compound & theory & electron barrier [eV] \\
\hline
RuAl(110) bonded to SrO(001) & ML-r2SCAN+rVV10 with HSE06 band edges & 2.09 \\